Surrogate-model predictions

1. GaSb (111)B [F4̄3m] covered by Mg₂Si (111) [Fm3̄m]: ML-predicted r²SCAN+rVV10 work per unit area to separate the interface into two free surfaces 1.2 J m-2
2. MnPt (001) [P4/mmm] covered by FeNi₃ (100) [Pm3̄m]: ML-predicted r²SCAN+rVV10 work per unit area to separate the interface into two free surfaces 4.7 J m-2
3. P-3m1 La2O2S(01-11) on P63/m Si3N4(10-10): ML-predicted r²SCAN+rVV10 work per unit area to separate the interface into two free surfaces 1.6 J m-2
4. TaB₂ (101̄1) [P6/mmm] covered by PdAs₂ (111) [Pa3̄]: ML-predicted r²SCAN+rVV10 work per unit area to separate the interface into two free surfaces 2.2 J m-2
5. SiO₂ (001) [P4₁2₁2] covered by TaN (100) [Fm3̄m]: ML-predicted r²SCAN+rVV10 (remark: this method failed a lab check: work of separation) work per unit area to separate the interface into two free surfaces 2.2 J m-2
6. PdHg (101) [P4/mmm] covered by Pt₂B (0001) [P6₃/mmc]: ML-predicted r²SCAN+rVV10 work per unit area to separate the interface into two free surfaces 3.1 J m-2
7. Pm-3m LuPd(100) on P4/mbm Nb3B2(100): ML-predicted r²SCAN+rVV10 work per unit area to separate the interface into two free surfaces 3.5 J m-2
8. La (111) on a ZnGa₂O₄ (001) (spinel type) substrate: ML-predicted r²SCAN+rVV10 (remark: this method failed a lab check: a work of adhesion's change between two substrates) reversible work per unit area to separate the interface into two free surfaces 2 J m-2
9. Fm-3m Ag(100) on C2/m TaSb2(20-1): ML-predicted r²SCAN+rVV10 work per unit area to separate the interface into two free surfaces 1.6 J m-2
10. AlN (101̄0) [P6₃mc] covered by Bi₂O₂Te (101) [I4/mmm]: ML-predicted r²SCAN+rVV10 work per unit area to separate the interface into two free surfaces 1.2 J m-2
11. Cu (111) [Fm3̄m] covered by VRh₃ (111) [Pm3̄m]: ML-predicted r²SCAN+rVV10 work per unit area to separate the interface into two free surfaces 3.9 J m-2
12. LaOBr (001) [P4/nmm] covered by K₂MgH₄ (001) [I4/mmm]: ML-predicted r²SCAN+rVV10 work per unit area to separate the interface into two free surfaces 0.2 J m-2
13. P63/mmc Os(0001) on Fm-3m Cs2PbCl6(111): ML-predicted r²SCAN+rVV10 (remark: this method failed a lab check: work of separation) work per unit area to separate the interface into two free surfaces 1.6 J m-2
14. R-3m PtCoO2(0001) on F-43m GaP(110): ML-predicted r²SCAN+rVV10 (remark: this method failed a lab check: work of separation) work per unit area to separate the interface into two free surfaces 3.8 J m-2
15. I4/mmm HfH2(101) on I4/mcm SrS2(112): ML-predicted r²SCAN+rVV10 (remark: this method failed a lab check: work of separation) work per unit area to separate the interface into two free surfaces 1.3 J m-2
16. VFeSb (100) [F4̄3m] covered by Li (111) [Im3̄m]: ML-predicted r²SCAN+rVV10 (remark: this method failed a lab check: work of separation) work per unit area to separate the interface into two free surfaces 1.9 J m-2